Estimates, from a fitted model

Columns: ML-estimated band gap [electronvolts]; ML-estimated room-temperature thermal conductivity [W m⁻¹ K⁻¹]; ML-estimated characteristic Debye temperature [K]
trigonal Fe0.1683Sb0.0017ZrSe2 (P-3m1, #164) 0.45 2.41 229
Y2Ho12Ga3As3S30 2.22 0.92 291
monoclinic Hg3K2S8Si2 (C2, #5) 2.85 0.60 179
Gd2TlInSnO7 3.44 1.66 354
Ba2Y0.01La0.99GaTe5 1.15 0.58 170
FeMo0.1Mn0.9O3 1.65 5.5 515
Cs2Ti0.7Sn0.3I6 0.93 0.321 100
CsPb2Br0.08Cl4.92 4.42 0.347 135
LuWO4Cl 4.02 2.86 252
RbHo2Cu2.85Ag0.15S5 2.09 0.96 272
Nb2AgAsS10 1.66 1.35 238
Zr0.9Hf0.1FeCl6 2.65 1.09 192
CrGe0.25S3Si0.75 1.31 1.78 350
BiSbYO4N 2.18 1.47 285
Nd2MnHgO5 2.03 1.94 294
Cs0.5Rb0.5K2Sb 1.09 0.55 159
GaAs0.1Sb0.9 0.65 12.1 276
GeOsS 1.22 12.4 407
Ca3Fe2(OH)12 2.99 2.81 488
InLuO3 3.65 11.8 399
CdSYb 1.18 1.97 232
Bi2Ge0.84Si0.16O5 3.42 1.37 297
Rb2In2S5 2.73 1.04 190
Ge3Y2.94Nd0.06O10.5 5.47 3.96 490
Na2PtS2 1.52 1.92 230
Ge0.02Sn0.98O 1.28 4.03 301
BaCd3MgS7Si 3.11 0.79 251
Cl11FeNb3Rb 1.14 1.22 207
Cs0.2Rb0.8PtF6 1.77 1.28 187
Ca0.1Mg0.9O 7.33 10.7 859
Cs2AgBiBr4.26I1.74 2.17 0.298 129
Dy2O7Pb2 2.79 1.63 374